Surrogate-model predictions

Task: estimate the ML-predicted hybrid DFT (HSE06) result for the Nb–Sr complex (NbB–SrB) in h-BN.
Answer: binding energy (positive if they attract) (Nb_B(-1) + Sr_B(-1) → Nb_B–Sr_B(-2)) 0.82 eV

Task: estimate the surrogate hybrid DFT (HSE06) result for an Al-vacancy complex (AlSi–VSi) in Si (remark: shallow levels aren't counted).
Answer: transition level above valence band (-1/-2) 1.08 eV